Approximate values from a learned model (not simulated directly).

crystal	functional	remark	valence band offset ΔEv (positive if lower in the second layer) [eV]
KNbO₃/SrZr₀.₇₅Hf₀.₂₅O₃ on a (001) PbHfO₃ substrate	an ML model of a dielectric-dependent hybrid + spin-orbit coupling	this method failed a lab check	0.8